# Learned estimates of DFT results for known or invented materials (not first-principles results)

rhombohedral Ag2SbNbO6 (R3), neutral V(Ag), Ag-rich | ML-DFT-r2SCAN | formation energy without structural relaxation 1.3 eV
orthorhombic In2FeBa (Cmcm), neutral V(In), In-rich | ML-DFT-r2SCAN | formation energy without structural relaxation 1.5 eV
triclinic NbBi2O5Cl (P-1), neutral V(Bi), Bi-rich | ML-DFT-r2SCAN | formation energy without structural relaxation 9 eV
cubic RuNi2Si (F-43m), neutral V(Si), Si-rich | ML-DFT-r2SCAN | formation energy without structural relaxation 3.3 eV
La2Ag2O5 (C2/m), neutral O vacancy, O-rich | ML-DFT-r2SCAN | formation energy without structural relaxation 2.0 eV
cubic SnRhTiHf (F-43m), neutral V(Hf), Hf-rich | ML-DFT-r2SCAN | formation energy without structural relaxation 2.1 eV
rhombohedral SnRh3Si6 (R-3m), neutral V(Sn), Sn-rich | ML-DFT-r2SCAN | formation energy without structural relaxation 1.5 eV
hexagonal BiAlY (P6_3mc), neutral V(Al), Al-rich | ML-DFT-r2SCAN | formation energy without structural relaxation 0.6 eV
orthorhombic NiAuDy (Pnma), neutral V(Ni), Ni-rich | ML-DFT-r2SCAN | formation energy without structural relaxation 0.8 eV
tetragonal PtBaS2 (P4/nmm), neutral V(Ba), Ba-rich | ML-DFT-r2SCAN | formation energy without structural relaxation 7 eV
trigonal Ni29Ge2AsP6 (P321), neutral V(Ni), Ni-rich | ML-DFT-r2SCAN | formation energy without structural relaxation 0.6 eV
HfCuSi (Pnma), neutral Hf vacancy, Hf-rich | ML-DFT-r2SCAN | formation energy without structural relaxation 3.5 eV
monoclinic ordered AgAlSe0.5S1.5 (C2), neutral V(Al), Al-rich | ML-DFT-r2SCAN | formation energy without structural relaxation 7 eV
ZrWTe (P4/nmm), neutral Zr vacancy, Zr-rich | ML-r2SCAN+rVV10 | formation energy without structural relaxation 3.2 eV
orthorhombic Au9Ag2Sr3 (Immm), neutral V(Sr), Sr-rich | ML-DFT-r2SCAN | formation energy without structural relaxation 3.4 eV
Ca2GeO4 (P21/c), neutral O vacancy, O-rich | ML-DFT-r2SCAN | formation energy without structural relaxation 4.6 eV
orthorhombic MoAs2 (Cmc2_1), neutral V(As), As-rich | ML-DFT-r2SCAN | formation energy without structural relaxation 3.0 eV
tetragonal WO3 (P4/ncc), neutral V(O), O-rich | ML-DFT-r2SCAN | formation energy without structural relaxation 5 eV
orthorhombic Cu2LaSe2 (Pnma), neutral V(La), La-rich | ML-DFT-r2SCAN | formation energy without structural relaxation 4.1 eV
rhombohedral PdRu3Y2 (R-3m), neutral V(Ru), Ru-rich | ML-DFT-r2SCAN | formation energy without structural relaxation 1.8 eV
hexagonal Ga2PdMg3Pr3 (P-62m), neutral V(Pr), Pr-rich | ML-DFT-r2SCAN | formation energy without structural relaxation 3.2 eV
SmWO4Br (C2/m), neutral Sm vacancy, Sm-rich | ML-DFT-r2SCAN | formation energy without structural relaxation 16 eV
triclinic V4Bi6CaO20 (P-1), neutral Vac(Ca), Ca-rich | ML-DFT-r2SCAN | formation energy without structural relaxation 11 eV
tetragonal In2VO8As (I-4m2), neutral Vac(As), As-rich | ML-DFT-r2SCAN | formation energy without structural relaxation 13 eV